Estimated by a model fitted to DFT

Within ML-predicted r2SCAN+rVV10, ThIr₅(0001)/rhombohedral Al₂O₃(011̄2) (remark: this method failed a lab check: work of separation) is found to have a work of separation per unit area of 2.1 J m-2. PtF₄(010)/IrF₃(011̄2) was studied in ML-predicted r2SCAN+rVV10, where its work of separation per unit area equals 1.3 J m-2. Ti₉Se₂(010)/VP(101̄0) was studied in ML-predicted r2SCAN+rVV10, where its work of separation per unit area equals 2.1 J m-2. Within ML-predicted r2SCAN+rVV10, NbPd₃(112)/Tb(101̄0) is found to have a work of separation per unit area of 3.4 J m-2. Within ML-predicted r2SCAN+rVV10, Mo₃Al₂C(110)/TmN(100) (remark: this method failed a lab check: work of separation) is found to have a work of separation per unit area of 2.6 J m-2. Within ML-predicted r2SCAN+rVV10, AlB2-type YSi₂(101̄0)/NaCl(100) (remark: this method failed a lab check: work of separation) is found to have a work of separation per unit area of 0.3 J m-2. TiAlN₂(110) [rock salt (100)]/LiPd(101̄0) was studied in ML-predicted r2SCAN+rVV10, where its work of separation per unit area equals 2.1 J m-2. Within ML-predicted r2SCAN+rVV10, Ta₃B₂(100)/CoPt(100) is found to have a work of separation per unit area of 4.7 J m-2. Within ML-predicted r2SCAN+rVV10, Pd₁₃Te₃(111)/BaAl₂O₄(0001) (remark: this method failed a lab check: work of separation) is found to have a work of separation per unit area of 1.5 J m-2. Within ML-predicted r2SCAN+rVV10, MoC(101̄0)/NbB(111) is found to have a work of separation per unit area of 5.1 J m-2. Within ML-predicted r2SCAN+rVV10, P4/nmm Ta2Se(001) on P63/mmc Mg(0001) is found to have a work of separation per unit area of 0.6 J m-2. Within ML-predicted r2SCAN+rVV10, Li(110)/RbSmSe₂(101̄4) (remark: this method failed a lab check: work of separation) is found to have a work of separation per unit area of 0.8 J m-2. Within ML-predicted r2SCAN+rVV10, I4/m Hf5Te4(110) on P63/mmc Be(0001) is found to have a work of separation per unit area of 1.2 J m-2. Within ML-predicted r2SCAN+rVV10, the rock salt-type TaC(001)–TiAl(101) interface (remark: this method has passed no lab check, and failed one on pairs that react) is found to have an interface separation energy of 2.7 J m-2. Fd-3m PrPt2(110) on Fd-3m MgSc2S4(110) was studied in ML-predicted r2SCAN+rVV10 (remark: this method failed a lab check: work of separation), where its work of separation per unit area equals 1.9 J m-2. Fddd Ag2SO4(111) on I41/amd HfSiO4(110) was studied in ML-predicted r2SCAN+rVV10, where its work of separation per unit area equals 0.9 J m-2. Within ML-predicted r2SCAN+rVV10, Ag(111)/Fe₃O₄(110) is found to have a work of separation per unit area of 1.2 J m-2. Within ML-predicted r2SCAN+rVV10, Fm-3m NaCl(100) on Cmc21 Rb2Se3(110) is found to have a work of separation per unit area of 0.2 J m-2. CuGaSe₂(101)/LuTaO₄(010) was studied in ML-predicted r2SCAN+rVV10, where its work of separation per unit area equals 0.4 J m-2. Ta₂C(0001)/Hf₅Ge₃(0001) was studied in ML-predicted r2SCAN+rVV10, where its work of separation per unit area equals 4.4 J m-2. Nb₃Sn(111)/SnTe(111) was studied in ML-predicted r2SCAN+rVV10 (remark: this method failed a lab check: work of separation), where its work of separation per unit area equals 2.2 J m-2. Within ML-predicted r2SCAN+rVV10, the rhombohedral trifluoride-type AlF₃(112̄0)–Ce(111) interface (remark: this method failed a lab check: a work of adhesion's change between two substrates) is found to have an interface separation energy of 0.9 J m-2. Pt(111)/BaSnF₆(011̄2) was studied in ML-predicted r2SCAN+rVV10 (remark: this method failed a lab check: work of separation), where its work of separation per unit area equals 0.5 J m-2. Pd(110)/TiIr₃(100) was studied in ML-predicted r2SCAN+rVV10, where its work of separation per unit area equals 4.7 J m-2.